1. trigonal Nd2 O2 Te1 (P3̄m1, trigonal): ML-DFT (r2SCAN) h⁺ polaron binding energy 75 meV
2. tetragonal B2 S2 Se1 (I4₁md, tetragonal): ML-DFT (r2SCAN) h⁺ polaron binding energy 21.6 meV